W2B on an AlP(001) substrate
functional: ML-DFT (r2SCAN)
γ_int: 2.0 J/m2

cobalt gallate (space group Fd-3m, No. 227)
functional: ML-r2SCANh
predicted Eg: 3.3 eV

Ti5NIn4 (space group R-3m)
functional: ML-DFT (r2SCAN)
enthalpy of formation: -0.6 eV/atom

Mg6Zn3Cu8Ag2Pt (space group P4/nmm, No. 129)
functional: ML-DFT (r2SCAN)
rigidity modulus: 34 GPa

non-crystalline Te76Ge16Sb8
functional: ML-r2SCAN+D3
remark: a learned potential made the glass
formation energy per atom: 0.1 eV/atom

La2CdInNO4 (space group P4/mmm)
functional: ML-DFT (r2SCAN)
εs: 31

Na2RbMnF5 (space group Ima2, No. 46)
functional: ML-r2SCAN+U
rigidity modulus: 21 GPa

Li3Al2SbO6 (space group P3m1, No. 156), neutral antimony vacancy defect, antimony chemical potential at its upper limit
functional: ML-r2SCAN+rVV10
ΔEf: 3.5 eV

Re(0001) deposited on WSi2(001)
functional: ML-r2SCAN+rVV10
remark: this method failed a lab check
ideal work of separation: 4.7 J/m2

Y6As3TeSe2 (space group C2/m, No. 12)
functional: ML-r2SCAN+rVV10
rigidity modulus: 51 GPa

tetragonal TaP(101)/orthorhombic YAlO3(001) Schottky contact
functional: ML-r2SCAN+rVV10 with HSE06 band edges
remark: this method failed a lab check
n-SBH: 3.3 eV

stack of two FeTe monolayers
functional: ML-r2SCAN+rVV10
remark: this method failed a lab check
W_sep: 0.32 J/m2